Estimates, from a fitted model

Columns: ML-estimated band gap [eV]; ML-estimated ΔH_f [eV/at.]; ML-estimated Debye temperature [K]
Co₀.₁Na₂O₆Sn₀.₉Te is 3.11 -1.7 487
Ba0.3Ca0.7SbO2Br is 3.49 -2.2 225
kesterite Ag₂CdSnS₄ is 1.81 -0.44 202
Ba2PN3 is 2.90 -1.2 311
Sr₄LiGa₅Se₁₂ is 2.68 -1.4 221
CsMgN₇ is 4.98 -0.01 248
Sr₀.₉Ba₀.₁SiO₃ (C2/c) is 6.84 -3.4 468
Eu6SeO12 is 2.83 -3.0 366